Estimates, from a fitted model

For each compound: ML-estimated energy gap [eV]; ML-estimated bulk modulus [GPa]; ML-estimated heat of formation [eV/atom]; ML-estimated dielectric constant ε_∞; ML-estimated coefficient of linear thermal expansion [10⁻⁶ K⁻¹]
MgTi1.84Ge0.16NiO6 2.75, 178, -2.8, 4.57, 10
Rb0.5K0.5ZnH2Se2ClO6 4.82, 27.0, -1.3, 2.99, 26
BiSCl0.8I0.2 1.77, 29.2, -0.64, 8.4, 21
Sr3Mn2MoO9 1.03, 142, -2.7, 5.8, 11
Ba3As13.2S0.8 1.22, 30.0, -0.62, 9.1, 16
GaN0.48As0.52 1.32, 114, -0.40, 8.7, 6.1
CrBr1.8I0.2O8 2.59, 20.0, -0.39, 3.97, 33
Li6PS5Br (F-43m) 3.70, 32.0, -1.3, 3.70, 25
SiBiNO2 2.76, 95, -1.6, 4.91, 6.5
Eu0.98Dy0.02CrO4 1.42, 101, -2.6, 5.2, 9
Hg3I8K2 2.54, 11.7, -0.72, 4.48, 33
BeGa6O10 5.08, 185, -2.4, 3.39, 6.4
Hf0.1Zr0.9Se2 1.07, 36.1, -1.5, 9.7, 14
AgIn0.97Ga0.03Te2 1.00, 35.1, -0.29, 8.8, 7.0
BaMg2As2 1.55, 44.8, -1.1, 7.8, 13
BaSrTm2O5 4.95, 114, -3.6, 3.81, 11